ML-r²SCAN gives the (10-2) facet of monoclinic CuYO(AsO4) (P2_1/c, #14) a surface energy of 0.8 J m⁻².